Rough figures, taken from calculations and perturbed at random

compound & symmetry & case & method & remark & (2−/3−) charge transition level below the CBM [eV] \\
\hline
θ-Al2O3 & C2/m & Hf on Al's site next to a vacancy of Al & approximate hybrid DFT (HSE06) & at or just beyond a band edge in HSE06 & -0.17 \\